compound & functional & valence offset (film less substrate) [eV] \\
\hline
I-42d CuInTe2(001) on P42/mnm SnO2(101), fit 4 & ML-r2SCAN+rVV10 with HSE06 band edges & 2.89 \\
Si(100) (Fd$\bar{3}$m)/BaSrTi$_2$O$_6$(110) (I4mm) [perovskite (100)] heterostructure & ML-r2SCAN+rVV10 with HSE06 band edges & 2.70 \\
CdSe(11$\bar{2}$0) (P6$_3$mc)/BAs(110) (F$\bar{4}$3m) heterostructure & ML-r2SCAN+rVV10 with HSE06 band edges & -1.13 \\
RbLuSe$_2$(0001) (R$\bar{3}$m)/InSe(0001) (P$\bar{6}$m2) heterostructure & ML-r2SCAN+rVV10 with HSE06 band edges & 1.26 \\
GaN(10$\bar{1}$0) (P6$_3$mc)/LiBr(110) (Fm$\bar{3}$m) heterostructure, fit 2 & ML-r2SCAN+rVV10 with HSE06 band edges & 0.87 \\
P4/nmm LaCuOS(001) on Pnma Mg2SiO4(100) & ML-r2SCAN+rVV10 with HSE06 band edges & 2.88 \\
La$_2$O$_3$(0001) (P$\bar{3}$m1)/Cu$_2$HgGeS$_4$(110) (I$\bar{4}$2m) heterostructure & ML-r2SCAN+rVV10 with HSE06 band edges & -1.39 \\
I-42d SiO2(110) on Pm-3m CsPbCl3(100) & ML-r2SCAN+rVV10 with HSE06 band edges & -4.33 \\
SrMoO$_4$(001) (I4$_1$/a)/CuBSe$_2$(101) (I$\bar{4}$2d) heterostructure & ML-r2SCAN+rVV10 with HSE06 band edges & -3.71 \\
SrZrO$_3$(010) (Pnma)/ZnPdF$_6$(01$\bar{1}$2) (R$\bar{3}$) heterostructure & ML-r2SCAN+rVV10 with HSE06 band edges & 2.23 \\
Pa-3 ZnSe2(100) on P63/mmc CuScO2(11-20) & ML-r2SCAN+rVV10 with HSE06 band edges & 0.45 \\
Ga$_2$AsP(001) (P$\bar{4}$m2) [zincblende (100)]/NaF(100) (Fm$\bar{3}$m) heterostructure & ML-r2SCAN+rVV10 with HSE06 band edges & 5.57 \\
LaOCl(001) (P4/nmm)/SiC(100) (F$\bar{4}$3m) heterostructure & ML-r2SCAN+rVV10 with HSE06 band edges & -2.03 \\
RbBr(110) (Fm$\bar{3}$m)/Ca$_2$Ge(011) (Pnma) heterostructure & ML-r2SCAN+rVV10 with HSE06 band edges & -5.06 \\
SrCuAs(10$\bar{1}$0) (P6$_3$/mmc)/BaSnO$_3$(100) (Pm$\bar{3}$m) heterostructure & ML-r2SCAN+rVV10 with HSE06 band edges & 3.38 \\
TiO$_2$(101) (I4$_1$/amd)/Zn$_3$Mo$_2$O$_9$(10$\bar{2}$) (P2$_1$/m) heterostructure & ML-r2SCAN+rVV10 with HSE06 band edges & -0.56 \\